# Approximate values from a learned model (not calculations)

When the a-ZrO2/CrRu interface is calculated with ML-r²SCAN (remark: a learned potential made the glass; this method failed a lab check), the effective work function is 4.2 eV.
When amorphous Ga17Sb13Te70 is calculated with ML-HSE (remark: a learned potential made the glass), the estimated gap without tail states is 1.3 eV.
We ran ML-r²SCAN+U on a neutral Ti vacancy in EuTiSiO5 (C2/c) (Ti-rich) and found that its formation energy is 6.3 eV.
We ran ML-r²SCAN+U and HSE06 on CrNb3O6 (P1) and found that its static dielectric constant is 17.
When amorphous La73Zr16Si11 oxide is calculated with ML-r²SCAN+rVV10 (remark: a learned potential made the glass), the density is 5.9 g/cm³.
We ran ML-r²SCAN+U on Na2CuP2O7 (P-1) (remark: without LO-TO splitting) and found that its highest zone-center phonon is 1207 cm-1.
We ran ML-r²SCAN+rVV10 on Bi(0001) on MgTiO3(0001) (ilmenite structure) (remark: this method failed a lab check) and found that its work of separation is 0.4 J/m².
When H-LiTa3O8 (#51) is calculated with ML-HSE, the estimated band gap is 4.2 eV.
When cubic Ir(111) on a tetragonal Nb3Si(100) substrate, fit 3 is calculated with ML-r²SCAN+rVV10 (remark: this method failed a lab check), the work of separation is 5.2 J/m².
When Rh5Ag3 intermetallic (#55) is calculated with ML-r²SCAN (remark: without LO-TO splitting), the highest zone-center phonon is 245 cm-1.
We ran ML-r²SCAN on Sb20Se74Si6 glass (remark: a learned potential made the glass) and found that its static dielectric constant is 16.
When Sr24Hf3GeO32 (Pm-3m) is calculated with ML-r²SCAN and HSE06, the electronic permittivity is 3.2.